About these data: all values are estimated by a machine-learned model of the named method and are neither calculated nor measured. Some random noise has been added.

The work of separation after relaxation that surrogate r2SCAN+rVV10 assigns to the Ag (111)/Mo-terminated Mo₂B (001) junction incorporating H at a coverage of 0.38 ML (remark: this method has passed no lab check, and failed one on pairs that react) is about 2.3 J/m^2.
Checked the surrogate HSE06 hybrid DFT binding energy (positive if they attract) (between neutral defects) for Ba on Mo's site next to Bi on S's site in 2H-MoS2 (P63/mmc) and got 0.94 eV.
In the surrogate HSE06 hybrid DFT description of the Y–Sr complex (Y<sub>Ge</sub>–Sr<sub>Ge</sub>) in α-germanium, the pair binding energy (positive if bound) for neutral defects is about 2.67 eV.
Within the surrogate HSE06 hybrid DFT approximation, the binding energy (positive if they attract) (between neutral defects) for a defect pair of B incorporated on the Ga sublattice and Ru incorporated on the Ga sublattice in wurtzite GaN (No. 186) takes the value 0.72 eV.
The surrogate r2SCAN meta-GGA bulk-to-interface transfer energy (dopant energy at the best interface site minus that in the semiconductor) for a single Al interstitial at the boundary between Ge (111) and a film of PdSi (remark: an idealized interface) is about -3.00 eV.
When an interstitial lithium atom next to a zinc-on-lanthanum substitution (Li_{i}–Zn_{La}) in A-lanthanum oxide is treated with surrogate HSE06 hybrid DFT, the binding energy Eb (neutral defects, positive means attraction) is about 4.7 eV.
Going by surrogate HSE06 hybrid DFT, the incremental interstitial binding energy for the Mo interstitial trapped by a vacancy decorated with one S on adjacent substitutional sites in Ge (germanium) (remark: all defects neutral) should be 3.1 eV.
Surrogate r2SCAN meta-GGA puts the interfacial work of separation for a film of RuAl (110) on Re-terminated ReB₂ (0001) with Cr impurities at 1.2e15 cm⁻² at the interface (remark: not checked against measurements) at 4.8 J/m^2.
